{"formula": "Ba2GaTe2Au", "sg": "P63/mmc", "xc": "ML-hybrid DFT (HSE06)", "αel [Å³ per formula unit]": 35.5}